None of the values below was calculated or measured; each is a machine-learned estimate of what the named method would yield. Some random noise has been added.

The neutral-state binding energy obtained with ML-HSE06 for Cu at a site normally held by W and the Ge_W substitutional defect on neighbouring sites in bulk 2H-WSe2 is 0.36 eV.
Note that the ML-HSE06 binding energy (cost of moving the two defects far apart, all species neutral) for zinc-blende ZnS containing the S vacancy and the Mo interstitial as nearest neighbours is 2.8 eV.
Within the ML-HSE06 approximation, the binding energy (energy released when two neutral defects form a neutral pair) for Cu at an interstitial site trapped at an empty Hf lattice site in monoclinic HfO2 takes the value about 7.2 eV.
In this work, the binding energy for one Ag atom in an interstitial position and a single As atom replacing O in adjacent positions in the Ga2O3 lattice (remark: all defects neutral) at the ML-HSE06 level is 1.8 eV.
The entry for a single Na atom replacing C directly beside the S_i defect in diamond (remark: all defects neutral) records the ML-HSE06 defect-defect binding energy as 6.5 eV.
Density functional theory with ML-HSE06 puts the defect-pair binding energy for an interstitial B atom paired with an interstitial Na atom at nearest-neighbour distance in rutile SnO2 (remark: all defects neutral) at 0.5 eV.
The predicted binding energy (energy released when two neutral defects form a neutral pair) for the nearest-neighbour configuration of Br at a site normally held by F and Ru substituting for Ca in CaF2, using ML-HSE06, is 0.8 eV.
When the product of the Pd interstitial falling into the O vacancy in HfZrO4 (Pc) is treated with ML-HSE06, the association energy (energy released on pairing, with all species neutral) is 3.1 eV.
The entry for Mg occupying one Zr site adjacent to the B interstitial in monoclinic ZrO2 records the ML-HSE06 pair dissociation energy (energy needed to split the neutral pair into isolated neutral defects) as 6.4 eV.
In this work, the pair binding energy for P substituting for O immediately neighbouring interstitial Co in anatase TiO2 (remark: all defects neutral) at the ML-HSE06 level is 1.89 eV.
Here the pair binding energy (neutral charge states, negative if unbound) for In substituting for Cd and a single Cr interstitial on neighbouring sites in CdTe is given by ML-HSE06 as about 0.8 eV.
In ML-HSE06, the binding energy (energy released when two neutral defects form a neutral pair) associated with the nearest-neighbour pair of the Ta_i defect and substitutional As on the S site in bulk 2H-MoS2 is about 2.3 eV.
For the nearest-neighbour pair of a single Cr interstitial and an extra Ni atom between lattice sites in zircon, ZrSiO4, the ML-HSE06 pair binding energy (neutral charge states, negative if unbound) is 0.9 eV.
